These calculated values have been blurred a little, so none is exact.

For the arsenic impurity occupying silicon site 1 in plane 4, surrounded by 4 Si, at an amorphous Mo₀.₃₃Si₀.₆₇ contact on silicon (sample 1), the approximate r2SCAN (VASP, relaxed) segregation energy E_seg from the bulk is about -0.2 eV.
When Si solute in Al at 650 K is treated with approximate r2SCAN, the most negative segregation energy is -0.57 eV.
Method: approximate r2SCAN+rVV10 with HSE06 band edges; property: valence band step from the substrate to the film; structure: t-HfO₂ (101) grown on hexagonal MoS₂ (0001); value: -2.30 eV.
Question: For an amorphous Ti₀.₅₀Si₀.₅₀ contact on Si (wide sample 7) with P in place of the Si atom at site 23 in the film (adjacent to 7 Ti and 2 Si), what is the segregation energy E_seg from the bulk in approximate r2SCAN (Ansatz, on VASP's structure, k points: 3)? Answer: about -0.62 eV.
Based on approximate r2SCAN+rVV10, the unrelaxed work of separation W_sep for 1L InSe contacted by Al (100) is estimated at 0.3 J/m².
Within the approximate r2SCAN with HSE06 band edges approximation, the hole barrier height for WGe₂ deposited on diamond (100) (remark: this method failed its lab check) takes the value about 1.2 eV.
This section concerns a vertical MoSTe/WSe₂ heterostructure of monolayers (remark: this method failed a lab check: barrier for holes), whose valence band step from the top layer to the bottom layer in approximate r2SCAN+rVV10 with HSE06 band edges is -0.16 eV.
